Approximate values from a learned model

## K2Ba3O4 (R-3m, rhombohedral)
ML-r2SCAN+rVV10 results
G: 21.8 GPa

## La0.5Bi0.5InO3/lead hafnate heterojunction, (001) orientation, at the in-plane lattice constant of BaSnO3
an ML model of a dielectric-dependent hybrid + SOC results
remark: this method failed a lab check
ΔEv (La0.5Bi0.5InO3 relative to PbHfO3): -0.11 eV

## Cmce Ga(100) on P21 Te2O5(001)
ML-r2SCAN+rVV10 with HSE06 band edges results
remark: this method failed a lab check
n-SBH: 0.42 eV

## Al4Hf3O12(111) surface (P-1, triclinic)
ML-r²SCAN results
ionization potential: 7.05 eV

## magnesium sulfide/AlAsP (P fraction 0.5) heterojunction, (110) orientation, at the in-plane lattice constant of ZnS
ML-HSE06 + SOC results
remark: this method failed a lab check
ΔEc (AlAs0.5P0.5 relative to MgS): -0.42 eV

## potassium cadmium fluoride (KCdF3) (Pm-3m, cubic)
ML-r²SCAN results
ε(0): 12.4

## Co2Ge3Se3 (R-3)
ML-r²SCAN results
electron band mass: 1.67 m_e

## YCuFe (P-62m)
ML-r²SCAN results
resistivity ρ at 300 K: 73 uOhm cm